Approximate values: calculated results with some random noise added.

Approximate HSE06 + SOC predicts the ΔSBH for electrons for P substituting for Si in atomic plane 3 of the interface between amorphous Ti$_{0.50}$(Si,Ge)0.50 and Si$_{0.5}$Ge$_{0.5}$ (site 1, coordinated by 3 Ge and 1 Si, sample 7) to be about -0.96 eV.
For the E$_{mig}$ for 3D diffusion of interstitial Ag (Ag$_{i}$) diffusion in garnet Y$_3$Al$_5$O$_{12}$ (+1 charge state), approximate r2SCAN yields 0.6 eV.
Based on approximate r2SCAN, the relative energy (Ge site in bulk-like Si$_{0.75}$Ge$_{0.25}$ vs. main interface site) for the Si/Si$_{0.75}$Ge$_{0.25}$(001) heterostructure with Sb replacing an interfacial Ge or Si atom (1.66×10¹⁴ per cm²) (remark: the alloy is an ordered stand-in) is estimated at about 0.0 eV.
Density functional theory with approximate r2SCAN puts the E$_{mig}$ for 3D diffusion for As migration by the interstitial mechanism in SrTiO3 (I4/mcm, tetragonal, charge +3) (remark: At the highest saddle the closed shell isn't the lowest electronic state) at 1.58 eV.
At the approximate HSE06 + SOC level, the band offset CBM(In$_{0.875}$Al$_{0.125}$P) − CBM(In$_{0.75}$Ga$_{0.25}$As$_{0.8125}$P$_{0.1875}$) for In$_{0.75}$Ga$_{0.25}$As$_{0.8125}$P$_{0.1875}$/In$_{0.875}$Al$_{0.125}$P (substrate: InP(001)) is about 0.4 eV.
Within approximate r2SCAN, the energy of an interstitial in bulk Si relative to the main interface site for interstitial H at the Si$_{0.5}$Ge$_{0.5}$/Si(001) interface (1.69×10¹⁴ per cm²) (remark: the alloy is an ordered stand-in) comes to about -0.03 eV.
The approximate HSE06 result for the partition energy in In$_{0.25}$Ga$_{0.75}$N relative to GaN of Se in place of N at the interface of In0.25Ga0.75N on GaN(0001) (2.85×10¹⁴ per cm²) is about -0.37 eV.
Going by approximate HSE06, the metastable (4+/5+) CTL above the VBM for the C-Mo pair (C$_{O}$–Mo$_{In}$) in cubic In$_2$O$_3$ (remark: a level of C_O–Mo_In may be missing) should be 1.4 eV.
We consider diffusion of Hf-site Sr via Hf vacancies in monoclinic HfO$_2$ (-6 charge state) (remark: The guest and the vacancy have formal charges of one sign, so they may repel, and be kept together only by the definition), for which the approximate HSE06 ΔE$_m$ for migration in the (1 0 0) plane is 3.15 eV.
